Learned estimates of DFT results.

ML-DFT (r2SCAN) predicts that CoRuCrO$_{4}$ [P-4] has a shear modulus of elasticity of 67 GPa. ML-DFT (r2SCAN) gives Ba$_{8}$InSbN$_{2}$ [I4$_{1}$32] a shear modulus of elasticity of 11 GPa. ML-DFT (r2SCAN) predicts that LiV$_{6}$Re$_{3}$HgPb$_{2}$ [Pmma] has a shear modulus of elasticity of 36 GPa. ML-DFT (r2SCAN) gives KTi3O(VO4)(V2O7)2 [Cm] a shear modulus of elasticity of 35 GPa. ML-DFT (r2SCAN) gives SrPd$_{2}$SnAs [P4/nmm] a shear modulus of elasticity of 28 GPa. ML-DFT (r2SCAN) gives Sc$_{2}$Ga [P4/nmm] a shear modulus of elasticity of 45 GPa. ML-DFT (r2SCAN) predicts that Sc$_{4}$PdPt$_{2}$ [I4/mmm] has a shear modulus of elasticity of 41 GPa. ML-DFT (r2SCAN) predicts that RuPd$_{4}$Au$_{3}$ [P4/mmm] has a shear modulus of elasticity of 46 GPa. ML-r²SCAN+U predicts that cobalt rhodite [P2$_{1}$/m] has a shear modulus of elasticity of 56 GPa. ML-DFT (r2SCAN) gives ErUO$_{4}$ [P-1] a shear modulus of elasticity of 72 GPa. ML-DFT (r2SCAN) predicts that In$_{2}$AlN$_{3}$ [I-4m2] has a shear modulus of elasticity of 73 GPa. ML-DFT (r2SCAN) gives Cs$_{2}$InCrF$_{6}$ [Fm-3m] a shear modulus of elasticity of 17 GPa.